At the ML-r²SCAN+rVV10 level, Y3Hg4SbTe4Se3 (space group No. 139) shows a Young's modulus of 54 GPa.
According to ML-DFT (r2SCAN), Ba5SnGeC2 (space group No. 55) has a Young's modulus of 35.3 GPa.
At the ML-DFT (r2SCAN) level, Hf2ZrCu6 (space group No. 191) shows a Young's modulus of 147 GPa.
According to ML-DFT (r2SCAN), Ba2Y3GeBiO10 (space group No. 139) has a Young's modulus of 168 GPa.
According to ML-DFT (r2SCAN), MgZn2Te3 (space group No. 9) has a Young's modulus of 52 GPa.
At the ML-DFT (r2SCAN) level, Tc4OsIr (space group No. 187) shows a Young's modulus of 497 GPa.
At the ML-DFT (r2SCAN) level, Sr4Ru2IO12 (space group No. 1) shows a Young's modulus of 94 GPa.
According to ML-DFT (r2SCAN), Ni2AlNbO6 (space group No. 148) has a Young's modulus of 266 GPa.